Estimates for ideal, clean interfaces

| compound | functional | remark | work of separation [J/m²] |
|---|---|---|---|
| orthorhombic AuSn4 (001)/tetragonal BaCu2O2 (100) interface | ML-estimated r2SCAN+rVV10 | this method failed a lab check: work of separation | 0.82 |